Estimates, from a fitted model

For each compound: ML-estimated forbidden gap [eV]; ML-estimated enthalpy of formation [eV atom⁻¹]; ML-estimated Debye temperature [K]
Ti5Ca6O16 [I4/mmm, no. 139] = 3.41 -3.4 610
AgSbF3 = 3.58 -1.7 170
BeKAgGeS4 = 2.92 -0.8 270
Pt2CuCaO6 = 1.33 -1.3 360
P0.95N0.05 = 0.94 -0.01 320
Ag2PdMnO4 = 1.04 -0.9 290
In5Cd4LiTe12 = 1.33 -0.49 160
PtCd3Cs2Br12 = 2.49 -1.1 120